These calculated values have been blurred a little, so none is exact

formula  symmetry  system  functional  result
θ-aluminum oxide  C2/m  diffusion of the Hf_Al-V_Al complex, doubly negative  approximate HSE06 hybrid DFT  migration barrier along [0 1 0] 2.69 eV
wurtzite beryllia  P63mc  diffusion of the Zn_Be-V_Be complex, doubly negative  approximate r2SCAN meta-GGA  migration energy barrier Em parallel to the (0 0 1) plane 2.06 eV
diamond-cubic carbon  Fd-3m  interstitial hydrogen (H_i) diffusion, singly positive  approximate HSE06 hybrid DFT  3D migration energy barrier Em 0.29 eV
bixbyite scandia  Ia-3  interstitial copper (Cu_i) diffusion, doubly positive, unpaired electrons: 1  approximate HSE06 hybrid DFT  3D migration energy barrier Em 0.81 eV